Compound, Functional, Remark, W_sep [J m⁻²]
"P6/mmm LaCu2(10-10) on R-3m SrSn2As2(0001), fit 2", ML-r2SCAN+rVV10, this method failed a lab check, 1.61